Estimated by a model fitted to DFT

Crystal & Functional & Work of separation W_sep [J/m^2] \\
\hline
NbGe2 (0001) [P6222] deposited on K (111) [Im-3m] & ML-estimated r²SCAN+rVV10 & 0.89 \\